Approximate values from a learned model for known or invented materials.

When AlGaSi2H2O8 [P2_1/c] is calculated with ML-r2SCAN, the ε$_{∞}$ is 2.67.